CdTe2Tl2 (P21/c, No. 14) by ML-r2SCAN+rVV10 => bulk modulus K 23 GPa
S3SnSr2 (P-3m1, No. 164) by ML-r²SCAN => shear modulus G 32 GPa
amorphous Si20Ge80 by ML-r2SCAN+rVV10 (remark: a learned potential made the glass) => formation energy E_f 0.2 eV/atom
P63/m silicon nitride (10-10)/R-3m strontium orthovanadate (0001) junction by ML-r2SCAN+rVV10 (remark: this method failed a lab check) => work of separation 2.1 J m⁻²
Ti2CCl2 contact to hafnium disulfide monolayer by ML-r2SCAN+rVV10 with HSE06 band edges (remark: this method failed a lab check) => φ_Bn 0.2 eV
BaBiCs(001) (P4/nmm, No. 129) by ML-r²SCAN => ionization potential 2.3 eV
As2Be3Na3P (P4/nmm, No. 129) by ML-r²SCAN => mean κ_lat at room temperature with no phonon–isotope scattering (r2SCAN phonon BTE) 5 W m⁻¹ K⁻¹
YCo3/germanium (111) stack by ML-r2SCAN with HSE06 band edges (remark: this method failed a lab check) => φ_Bn 0.4 eV
BP (P63mc) by ML-r²SCAN => static ε_r 9
Ca2O7V2 (C2/m, No. 12) by ML-r²SCAN => electronic part of the relative permittivity (ε_el) 3.6
F5K2O5Pa2Sc (P4/mmm, No. 123), O antisite on the F site by ML-HSE (remark: further charges may be stable) => (−1/0) acceptor level above the valence band 0.9 eV
Bi2MnSe4 (C2/m, No. 12), neutral vacant Bi site, Bi-rich by ML-r2SCAN+rVV10 => E_f 2.1 eV
Si0.71875Ge0.28125/Si on Ge(001) by ML-HSE06+SOC (remark: this method failed a lab check) => band offset VBM(Si0.71875Ge0.28125) − VBM(Si) 0.1 eV
MgB2Nb2W12Ru2 (C2/m), neutral Nb vacancy, Nb-rich by ML-r²SCAN => E_f 3.6 eV
In3Se7W2(21-31) (P-6, No. 174) by ML-r2SCAN+U+rVV10 => ionization potential 5.1 eV
B3CuGe2Pt2Si4 (I-42d, No. 122), Mg atom occupying a Cu lattice site by ML-r2SCAN with HSE06 band edges (remark: further charges may be stable) => (0/+1) donor level above the valence band 0.7 eV